{"compound": "MgCo8", "space_group": "I4/mmm, No. 139", "method": "ML-r2SCAN meta-GGA", "elastic constant C44 [GPa]": 125.4}
{"compound": "KCuF3", "space_group": "P63/mmc, No. 194", "method": "ML-r2SCAN meta-GGA", "elastic constant C44 [GPa]": 23.6}
{"compound": "Mn19FeAg3Pt6", "space_group": "P-3m1, No. 164", "method": "ML-r2SCAN meta-GGA", "elastic constant C44 [GPa]": 55.8}
{"compound": "Sc2Pd4InSi3", "space_group": "P-4m2, No. 115", "method": "ML-r2SCAN meta-GGA", "elastic constant C44 [GPa]": 41.7}
{"compound": "BaRuMg5", "space_group": "R-3", "method": "ML-r2SCAN meta-GGA", "elastic constant C44 [GPa]": 18.7}
{"compound": "Ca4BiNTe", "space_group": "Cmcm", "method": "ML-r²SCAN+rVV10", "elastic constant C44 [GPa]": 28.1}
{"compound": "LaPr8Hf3Os2Rh6", "space_group": "I4/mmm, No. 139", "method": "ML-r2SCAN meta-GGA", "elastic constant C44 [GPa]": 23.3}
{"compound": "Pt2SbTe", "space_group": "P-6m2", "method": "ML-r2SCAN meta-GGA", "elastic constant C44 [GPa]": 27.1}
{"compound": "Zr2(MoO4)3", "space_group": "R-3c, No. 167", "method": "ML-r2SCAN meta-GGA", "elastic constant C44 [GPa]": 22.7}
{"compound": "CsZr16Ti6Se20", "space_group": "R-3m, No. 166", "method": "ML-r2SCAN meta-GGA", "elastic constant C44 [GPa]": 32.9}
{"compound": "CuGeSb2", "space_group": "Amm2, No. 38", "method": "ML-r2SCAN meta-GGA", "elastic constant C44 [GPa]": 18.4}
{"compound": "La2Li3", "space_group": "Cmcm", "method": "ML-r2SCAN meta-GGA", "elastic constant C44 [GPa]": 11.8}
{"compound": "La4Fe3B6", "space_group": "C2/m", "method": "ML-r2SCAN meta-GGA", "elastic constant C44 [GPa]": 19.0}
{"compound": "Sc10Ti5Si5Ni4", "space_group": "Immm", "method": "ML-r2SCAN meta-GGA", "elastic constant C44 [GPa]": 54.4}
{"compound": "Na2PdS2", "space_group": "Cmc21, No. 36", "method": "ML-r2SCAN meta-GGA", "elastic constant C44 [GPa]": 9.2}
{"compound": "C13H9CoNO5", "space_group": "C2/c", "method": "ML-r²SCAN+rVV10", "elastic constant C44 [GPa]": 12.1}